Machine-learning estimates for real and hypothetical materials (not simulated directly)

With an ML model of a dielectric-dependent hybrid + spin-orbit coupling, we obtain for β-Al0.75Ga1.25O3/β-Al0.25In0.5Ga1.25O3 on β-In0.75Ga1.25O3(−201) (remark: this method failed a lab check) a conduction band discontinuity ΔE_c (positive if higher in the second layer) of -0.37 eV.
Calculations on the Ba0.5Pb0.5Hf0.25Ge0.75O3–Sr0.5Pb0.5TiO3 heterointerface on SrTiO3(001) with an ML model of a dielectric-dependent hybrid + spin-orbit coupling (remark: this method failed a lab check) yield a conduction band discontinuity ΔE_c (positive if higher in the second layer) of -0.25 eV.
With an ML model of a dielectric-dependent hybrid + spin-orbit coupling, we obtain for β-AlGaO3/β-Al1.5In0.25Ga0.25O3 on β-In0.25Ga1.75O3(−201) (remark: this method failed a lab check) a conduction band discontinuity ΔE_c (positive if higher in the second layer) of 0.22 eV.
Calculations on the BiGaO3–BiAlO3 heterointerface on LaAlO3(001) with an ML model of a dielectric-dependent hybrid + spin-orbit coupling (remark: this method failed a lab check) yield a conduction band discontinuity ΔE_c (positive if higher in the second layer) of -0.59 eV.
With an ML model of a dielectric-dependent hybrid + spin-orbit coupling, we obtain for the KTaO3–Sr0.5Ca0.5Zr0.5Ti0.5O3 heterointerface on BaTiO3(001) (remark: this method failed a lab check) a conduction band discontinuity ΔE_c (positive if higher in the second layer) of 0.80 eV.
Calculations on the La0.5Bi0.5ScO3–LaScO3 heterointerface on PbSnO3(001) with an ML model of a dielectric-dependent hybrid + spin-orbit coupling (remark: this method failed a lab check) yield a conduction band discontinuity ΔE_c (positive if higher in the second layer) of 1.60 eV.
Calculations on the SrSn0.75Ti0.25O3–PbTiO3 heterointerface on SrTiO3(001) with an ML model of a dielectric-dependent hybrid + spin-orbit coupling (remark: this method failed a lab check) yield a conduction band discontinuity ΔE_c (positive if higher in the second layer) of -1.45 eV.
With an ML model of a dielectric-dependent hybrid + spin-orbit coupling, we obtain for the β-Ga2O3–β-Al0.25Ga1.75O3 heterointerface on β-Al1.25In0.25Ga0.5O3(010) (remark: this method failed a lab check) a conduction band discontinuity ΔE_c (positive if higher in the second layer) of 0.25 eV.
With an ML model of a dielectric-dependent hybrid + spin-orbit coupling, we obtain for NaSbO3/NaTa0.5Sb0.5O3 on LaAlO3(001) (remark: this method failed a lab check) a conduction band discontinuity ΔE_c (positive if higher in the second layer) of 1.85 eV.
Calculations on β-Al0.75Ga1.25O3/β-Al1.5In0.5O3 on β-AlGaO3(001) with an ML model of a dielectric-dependent hybrid + spin-orbit coupling (remark: this method failed a lab check) yield a conduction band discontinuity ΔE_c (positive if higher in the second layer) of 0.06 eV.
With an ML model of a dielectric-dependent hybrid + spin-orbit coupling, we obtain for the NaTaO3–CaSnO3 heterointerface on K0.5Ag0.5NbO3(001) (remark: this method failed a lab check) a conduction band discontinuity ΔE_c (positive if higher in the second layer) of 0.18 eV.
With an ML model of a dielectric-dependent hybrid + spin-orbit coupling, we obtain for the SrZr0.75Hf0.25O3–PbSnO3 heterointerface on NdScO3(001) (remark: this method failed a lab check) a conduction band discontinuity ΔE_c (positive if higher in the second layer) of -1.91 eV.
Calculations on the SrSnO3–SrZr0.75Hf0.25O3 heterointerface on KTaO3(001) with an ML model of a dielectric-dependent hybrid + spin-orbit coupling (remark: this method failed a lab check) yield a conduction band discontinuity ΔE_c (positive if higher in the second layer) of 1.73 eV.
With an ML model of a dielectric-dependent hybrid + spin-orbit coupling, we obtain for the β-AlGaO3–β-Al0.75In0.25GaO3 heterointerface on β-AlGaO3(001) (remark: this method failed a lab check) a conduction band discontinuity ΔE_c (positive if higher in the second layer) of -0.58 eV.
With an ML model of a dielectric-dependent hybrid + spin-orbit coupling, we obtain for the Ba0.5Sr0.5Hf0.75Ti0.25O3–PbSnO3 heterointerface on PbSnO3(001) (remark: this method failed a lab check) a conduction band discontinuity ΔE_c (positive if higher in the second layer) of -0.78 eV.
With an ML model of a dielectric-dependent hybrid + spin-orbit coupling, we obtain for the Ba0.5Ca0.5HfO3–K0.5Na0.5NbO3 heterointerface on Sr0.5Pb0.5Hf0.25Ti0.75O3(001) (remark: this method failed a lab check) a conduction band discontinuity ΔE_c (positive if higher in the second layer) of -2.60 eV.
Calculations on the Ba0.5Sr0.5Zr0.5Ti0.5O3–BiAlO3 heterointerface on LaAlO3(001) with an ML model of a dielectric-dependent hybrid + spin-orbit coupling (remark: this method failed a lab check) yield a conduction band discontinuity ΔE_c (positive if higher in the second layer) of -0.52 eV.
With an ML model of a dielectric-dependent hybrid + spin-orbit coupling, we obtain for β-Al0.25In0.25Ga1.5O3/β-In0.25Ga1.75O3 on β-Al0.5In0.25Ga1.25O3(010) (remark: this method failed a lab check) a conduction band discontinuity ΔE_c (positive if higher in the second layer) of -0.22 eV.
Calculations on the NaNb0.25Sb0.75O3–PbTiO3 heterointerface on PbSnO3(001) with an ML model of a dielectric-dependent hybrid + spin-orbit coupling (remark: this method failed a lab check) yield a conduction band discontinuity ΔE_c (positive if higher in the second layer) of 0.42 eV.
With an ML model of a dielectric-dependent hybrid + spin-orbit coupling, we obtain for the NaTaO3–NaNbO3 heterointerface on LaScO3(001) (remark: this method failed a lab check) a conduction band discontinuity ΔE_c (positive if higher in the second layer) of -0.69 eV.
Calculations on Na0.5Ag0.5NbO3/PbTiO3 on NdGaO3(001) with an ML model of a dielectric-dependent hybrid + spin-orbit coupling (remark: this method failed a lab check) yield a conduction band discontinuity ΔE_c (positive if higher in the second layer) of 0.38 eV.
With an ML model of a dielectric-dependent hybrid + spin-orbit coupling, we obtain for the LaAlO3–KTaO3 heterointerface on KTaO3(001) (remark: this method failed a lab check) a conduction band discontinuity ΔE_c (positive if higher in the second layer) of -1.58 eV.
With an ML model of a dielectric-dependent hybrid + spin-orbit coupling, we obtain for the LaAlO3–LaScO3 heterointerface on SrTiO3(001) (remark: this method failed a lab check) a conduction band discontinuity ΔE_c (positive if higher in the second layer) of 0.77 eV.
Calculations on the KNb0.75Sb0.25O3–YScO3 heterointerface on PbHf0.5Ge0.5O3(001) with an ML model of a dielectric-dependent hybrid + spin-orbit coupling (remark: this method failed a lab check) yield a conduction band discontinuity ΔE_c (positive if higher in the second layer) of 3.51 eV.